Ca2Cu3Al [P63/mmc] was studied in ML-r2SCAN meta-GGA, where its Debye temperature equals 346 K.